Estimated by a model fitted to DFT

estimated HSE06 run on crystalline InGaZnO4, with Ga and Zn ordered in rows, complex of germanium at a gallium site and a vacancy on the zinc site finished: binding energy (positive if they attract) (Ge_Ga(+1) + v_Zn(+1) → Ge_Ga–v_Zn(+2)) = -0.2 eV
ML-estimated HSE06 run on zinc-blende GaAs, nearest-neighbor pair of a F atom occupying an As site and Cl replacing an As atom finished: binding energy with pair and constituents neutral = 1.32 eV
ML-predicted HSE06 run on monoclinic HfO2 (P21/c), Ag on the Hf site paired with a C atom occupying an O site finished: neutral binding energy = 7.74 eV
ML-estimated HSE06 run on wurtzite ZnO, Cd on Zn's site next to Mg on Zn's site finished: binding energy, neutral complex from neutral partners = 0.02 eV
estimated HSE06 run on 4H-SiC, single Li interstitial paired with a single F atom replacing C at nearest-neighbour distance finished: binding energy (positive if they attract) (between neutral defects) = 2.32 eV
surrogate HSE06 run on silicon, Cr_i interstitial next to a F_i interstitial finished: neutral-state association energy = 1.73 eV
surrogate HSE06 run on wurtzite AlN (P63mc), oxygen on the nitrogen site beside oxygen on the nitrogen site finished: binding energy with pair and constituents neutral = 1.51 eV
estimated HSE06 run on wurtzite GaN (P63mc), nearest-neighbor pair of a Mn_i interstitial and a Ge atom occupying a Ga site finished: neutral binding energy = 0.14 eV
surrogate HSE06 run on α-quartz SiO2, nearest-neighbour pair of interstitial K and Na substituting for Si finished: energy gain upon Na_Si(-3) + K_i(+1) → Na_Si–K_i(-2) = 3.22 eV
ML-predicted HSE06 run on β-Si3N4, Si vacancy beside the N vacancy finished: binding energy (positive if they attract) (v_N(0) + v_Si(-2) → v_N–v_Si(-2)) = 4.39 eV
ML-HSE06 run on beta-Ga2O3 (C2/m), interstitial Ga next to interstitial vanadium (V, which isn't a vacancy) finished: pairing energy for (Ga_i-vanadium_i)^{••} from Ga_i^{•} + vanadium_i^{•} (positive = bound) = 0.52 eV
surrogate HSE06 run on α-Al2O3, Be_Al substitutional defect next to the Fe-on-Al substitution finished: binding energy of the neutral pair = 0.75 eV